ML estimates for possibly hypothetical materials:

Compound & Symmetry & Theory & Remark & Top optical phonon [cm⁻¹] \\
\hline
Am4Se7S & P1 & ML-r2SCAN+rVV10 & without LO-TO splitting & 242 \\
orthorhombic Ge10H8Cl2MnN2 & Pban & ML-r2SCAN+rVV10 & without LO-TO splitting & 2780 \\
Ba4B4As4S5O15 & P-1 & ML-PBE0 & without LO-TO splitting & 1413 \\
BaHfS3 & C2/m & ML-r2SCAN+rVV10 & without LO-TO splitting & 383 \\
orthorhombic SrPdO2 & Cmcm & ML-r2SCAN+U & without LO-TO splitting & 580 \\
monoclinic Sr4Sm2Ta2Sb2O17 & P21/c & ML-DFT-r2SCAN & without LO-TO splitting & 831 \\
SiPdO4 & P21/c & ML-DFT-r2SCAN & without LO-TO splitting & 902 \\
monoclinic KRbUCrNiS6 & C2/m & ML-r2SCAN+rVV10 & without LO-TO splitting & 377 \\
rhombohedral NaIrF6 & R-3 & ML-DFT-r2SCAN & without LO-TO splitting & 655 \\
tetragonal ScNbSi2O8 & I-4m2 & ML-DFT-r2SCAN & without LO-TO splitting & 1031 \\
monoclinic C10H8MgO6 & C2/c & ML-r2SCAN+rVV10 & without LO-TO splitting & 3435 \\
rhombohedral Sr4ZrO6 & R-3c & ML-PBEsol+U & without LO-TO splitting & 611 \\